Estimates, from a fitted model

ISeBr (Pnma) possesses an ML-estimated fundamental band gap of 2.04 electron-volts.

Keep in mind that the ML-estimated bandgap of Y5Se8 is 2.35 eV.

The ML-estimated band gap of K1.8Rb0.2AgSb equals 1.51 electron volts.

Short answer: ML-estimated fundamental band gap of Ba2MnIrO6 is 0.07 electron volts.